Neither calculated nor measured, every value below is a machine-learned model's estimate of what the named method would find. Some random noise has been added.

We report the estimated r2SCAN meta-GGA interfacial work of separation (both surfaces relaxed, impurity retained by the one that binds it more strongly) for titanium aluminide (101) deposited over 2.0 atoms/nm² of F on Al-terminated vanadium aluminum carbide (0001) (remark: not checked against measurements) as 2.05 J/m².
Q: What is the estimated r²SCAN+rVV10 interfacial work of separation (both surfaces relaxed, impurity retained by the one that binds it more strongly) for copper (111) deposited over 10.5 atoms/nm² of Cl on zirconium carbide (001) (remark: this method has passed no lab check, and failed one on pairs that react)? A: 1.3 J/m².
The table lists the estimated r2SCAN meta-GGA work of separation (relaxed separated slabs minus the joined interface, per unit area, with the impurity on its preferred side) for a layer of tin (100) on a substrate of Sc-terminated scandium diboride (0001) with 5.4 atoms/nm² of S sandwiched between them (remark: not checked against measurements) as 0.3 J/m².
Turning to the tantalum (110)/polar orthorhombic hafnia-structured hafnium oxide (110) interface after the addition of B impurities at 6.8e14 cm⁻² (remark: not checked against measurements), the estimated r2SCAN meta-GGA work of separation (relaxed separated slabs minus the joined interface, per unit area, with the impurity on its preferred side) amounts to 1.59 J/m².
Q: What is the estimated r2SCAN meta-GGA relaxed adhesion energy (work per area to split the interface, minimized over which surface keeps the impurity) for the tungsten (110)/Al2SiO5 (001) interface with 4.9 atoms of O per square nanometre (remark: not checked against measurements)? A: 0.87 J/m².
Going by estimated r2SCAN meta-GGA, the film-substrate work of separation (including relaxation, with the impurity remaining on the surface where it is more stable) for titanium nitride (001) deposited over 7.6 Zr atoms per square nanometre on yttrium oxide (110) (remark: not checked against measurements) should be 1.61 J/m².
Estimated r²SCAN+rVV10 work of separation for nickel monoaluminide (110) bonded to nickel disilicide (110) with an amount of C equivalent to 0.44 ML in between (remark: this method has passed no lab check, and failed one on pairs that react): 2.2 J/m².
